Estimated by a model fitted to DFT

## TiTe2 (0001) grown on NbSe3 (001)
ML-r²SCAN+rVV10 results
ideal work of separation (W_sep): 0.31 J m-2

## PrH2 (111) grown on TaSb2 (001)
ML-r²SCAN+rVV10 results
ideal work of separation (W_sep): 2.1 J m-2

## YbHg (110) grown on Ta (110)
ML-r²SCAN+rVV10 results
ideal work of separation (W_sep): 2.66 J m-2

## PdSi (101) grown on IrGe (101)
ML-r²SCAN+rVV10 results
ideal work of separation (W_sep): 3.58 J m-2